crystal & space group & case & functional & ionization energy [eV] \\
\hline
Zn2HfO4 (110) & Imma & from the bulk band edges & ML-DFT-HSE06 & 6.8 \\
Ba2BiSbO6 & Fm-3m & (331) surface, from the bulk band edges & ML-DFT-r2SCAN & 4.1 \\
Zn3AlAs3 (310) & C2221 & from the bulk band edges & ML-DFT-r2SCAN & 5.0 \\
CdCaGeS4 (010) & P21/m & from the bulk band edges & ML-r2SCAN+rVV10 & 6.5 \\
RbRa2IO6 (2-1-13) & R-3 & from the bulk band edges & ML-DFT-HSE06 & 5.7 \\
PtAs2 (010) & P21/c & from the bulk band edges & ML-DFT-r2SCAN & 5.4 \\
Cs2Te2 (001) & Cmce & from the bulk band edges & ML-r2SCAN+rVV10 & 3.2 \\
ordered Zn0.5Cd0.5S (100) & Pmn21 & from the bulk band edges & ML-DFT-HSE06 & 6.6 \\
Sr3Ta6Si4O26 (10-10) & P-62m & from the bulk band edges & ML-DFT-HSE06 & 8.9 \\
Sc2(SO4)3 (11-20) & R-3c & from the bulk band edges & ML-DFT-r2SCAN & 9.1 \\
BaMgCrF7 (111) & P21/c & from the bulk band edges & ML-r2SCAN+U+rVV10 & 7.7 \\
Y2O(CN2)2 (110) & C2/c & from the bulk band edges & ML-DFT-r2SCAN & 6.4 \\
K2AuNbS4 (001) & Fddd & from the bulk band edges & ML-r2SCAN+rVV10 & 4.8 \\
Sr3MoP4 (001) & C2/c & from the bulk band edges & ML-DFT-r2SCAN & 3.6 \\
NaAuCl4 (111) & C2/c & from the bulk band edges & ML-r2SCAN+rVV10 & 7.7 \\
Cs2Cu(H2P2O7)2·2H2O (010) & P-1 & from the bulk band edges & ML-DFT-r2SCAN & 6.3 \\
LaCuAsS & P21/c & (001) surface, from the bulk band edges & ML-DFT-HSE06 & 4.6 \\
Cu2Mg(PO4)2 (010) & P1 & from the bulk band edges & ML-DFT-r2SCAN & 7.2 \\
CuPtF6 & P-1 & (10-1) surface, from the bulk band edges & ML-DFT-HSE06 & 9.4 \\
Na2V2O7(O2) & C2/c & (110) surface plane, from the bulk band edges & ML-DFT-r2SCAN & 6.4 \\
Sr3(AlO3)P (10-11) & P63/mmc & from the bulk band edges & ML-DFT-HSE06 & 3.0 \\
RbSb7 (010) & Pbcm & from the bulk band edges & ML-DFT-HSE06 & 3.9 \\
Hg2S3 (11-2) & C2/m & from the bulk band edges & ML-r2SCAN+rVV10 & 5.7 \\
CaSnO3 (100) & Pnma & from the bulk band edges & ML-DFT-HSE06 & 7.9 \\